formula; symmetry; functional; remark; top zone-centre optical mode [1/cm]
NaScS2; P6_3/mmc; ML-r2SCAN; without LO-TO splitting; 355
InCu2PWS6; R3m; ML-r2SCAN; without LO-TO splitting; 535
PrAlGa7Re4Si2; P-3; ML-r2SCAN; without LO-TO splitting; 415
CdTi2O5; Cm; ML-r2SCAN; without LO-TO splitting; 836
C13H15N3O2S; C2/m; ML-r2SCAN; without LO-TO splitting; 3272
BaMgF5; C2/c; ML-r2SCAN+U; without LO-TO splitting; 507
Ba2AlTaO6; I4/m; ML-r2SCAN; without LO-TO splitting; 792
ordered HfCoSb0.5As0.5; I-42d; ML-r2SCAN; without LO-TO splitting; 269